At the ML-r²SCAN+U+rVV10 and HSE06 level, NiCo3F8 in Pmc21, No. 26 shows a low-frequency dielectric constant of 5.84.

According to ML-r²SCAN+U, a (100)-oriented HfTi2GeO8 surface in P213, No. 198 (from the bulk band edges) has a valence band maximum below the vacuum level of 8.11 eV.

At the ML-r²SCAN level, Ca3V2Ni6Sn5Au in P-3m1, No. 164 shows an estimated E_gap of 0.00 eV.

According to ML-r²SCAN, SrSO4 in Cmcm, No. 63 has an estimated E_gap of 6.72 eV.

According to ML-r²SCAN, the (112) surface of CaWO4 in Cmcm has a DFT-r2SCAN adsorption energy of atomic hydrogen of 1.12 eV.

According to ML-HSE06 with spin–orbit coupling, the GaSb/AlGaP (Al content 62.5%) heterojunction, coherently strained to (001)-oriented InP (remark: this method failed a lab check) has an Ev(GaSb) - Ev(Al0.625Ga0.375P) of 1.25 eV.

According to ML-r²SCAN+rVV10, melt-quenched amorphous B80H20 (at.%, mass density 2.559 g cm⁻³) (remark: a learned potential made the glass) has a formation energy of 0.23 eV atom⁻¹.

At the ML-r²SCAN+rVV10 level, an YH2 (111) [Fm-3m]/SrTiO3 (100) [Pm-3m] stack, lattice match 2 (remark: this method failed a lab check) shows a work of separation (WoS) of 1.69 J m-2.